The numbers that follow are not calculations or measurements: all are machine-learned estimates of what the specified method would give. Some random noise has been added.

Within ML-estimated HSE06, the association energy for neutral pair from neutral constituents (> 0 is attractive) for Br on Si's site next to Re on Ge's site in zinc-blende SiGe (F-43m, an ordered alloy) comes to 1.9 eV.
At the ML-estimated HSE06 level, the pair binding energy for neutral pair from neutral constituents (positive means attraction) for a Fe–Au defect pair (Fe_i–Au_i) in zinc-blende Si0.5Ge0.5 (F-43m, ordered mixed crystal) is 0.8 eV.
Applied to the B–In complex (Bᵢ–In_Si) in Si, ML-estimated HSE06 gives the binding energy (positive if they attract) (between neutral defects) as 2.08 eV.
We report the ML-estimated HSE06 binding energy (positive if they attract) (between neutral defects) for the C_{i}–Br_{Si} center in zinc-blende Si0.5Ge0.5 (alloy with ordered site occupancy) as 1.3 eV.
The value we adopt for the ML-estimated HSE06 association energy (neutral pair from neutral constituents, positive = bound) of Pd on Ge's site next to interstitial Nb in diamond-cubic Ge (Fd-3m) is 2.0 eV.
For a system consisting of the manganese interstitial next to vanadium replacing germanium in zincblende SiGe (ordered alloy structure), the ML-estimated HSE06 association energy (isolated defects minus complex) for neutral pair from neutral constituents is about 1.8 eV.
At the ML-estimated HSE06 level, the association energy (> 0 is attractive) for neutral pair from neutral constituents for B on Ge's site next to Zn on Ge's site in diamond-cubic Ge (Fd-3m) is 0.2 eV.
The ML-estimated HSE06 functional places the pairing energy for neutral defects (positive = bound) for Al on Si's site next to Se on Ge's site in zinc-blende SiGe (F-43m, an ordered alloy) at about 1.7 eV.
Going by ML-estimated HSE06, the total association energy (energy released when the vacancy and all dopants come together, all species neutral) for a dopant-vacancy complex of composition AsTe2V in Ge should be about 6.3 eV.
Density functional theory with ML-estimated HSE06 puts the Eb (positive means attraction) for neutral pair from neutral constituents for the (Zr_{i} + Al_{Ge}) complex in zinc-blende SiGe (modeled as an ordered alloy) at 1.49 eV.
What does ML-estimated HSE06 give for the sequential binding energy (energy with which the preformed neutral cluster holds one further neutral interstitial) of an interstitial B atom held at the dopant-decorated vacancy AlV in Ge? 5.1 eV.
The predicted Eb (> 0 is attractive) for neutral defects for Co on Ge's site next to Pt on Si's site in zinc-blende SiGe (F-43m, an ordered alloy), using ML-estimated HSE06, is 0.3 eV.
At the ML-estimated HSE06 level, the E_bind for neutral pair from neutral constituents (positive = bound) for a zinc–titanium defect pair (Zn_{Si}–Ti_{Si}) in Si-I is 1.0 eV.
For Sc on Si's site next to vanadium on Si's site in zinc-blende SiGe (F-43m, an ordered alloy), the E_bind for neutral defects (energy cost of separating the pair) at the ML-estimated HSE06 level of theory is 1.2 eV.
If ML-estimated HSE06 is used for the complex formed by Ga at the Si position and Y at the Ge position (Ga_Si–Y_Ge) in zinc-blende SiGe (ordered alloy), the resulting pairing energy for neutral pair from neutral constituents (energy cost of separating the pair) is 0.75 eV.
In the case of Pd on Ge's site next to vanadium on Ge's site in diamond-cubic Ge (Fd-3m), the pairing energy for neutral defects (> 0 is attractive) from ML-estimated HSE06 is about 1.5 eV.
